Estimates, from a fitted model

# ML-estimated atomic volume [Å³]; ML-estimated bulk modulus [GPa]; ML-estimated coefficient of thermal conductivity [W/(m K)]; ML-estimated Debye temperature [K]
GaTi₃O₂: 12.2 181 3.78 510
Al₇Sm₄As₆: 22 72 14.4 300
Li₄Si₅O₁₂: 11.4 69 4.73 670
PLa₂Si₂Ge₄: 21 82 12.7 320
RbSb₅S₈: 26 24.2 0.90 190
RbHMoO₄: 16.3 21.1 1.43 220
Ti₃Eu₆SiO₁₇: 12.4 163 3.16 440
Ce2In3Ni0.9Co8.1: 15.3 132 6.7 290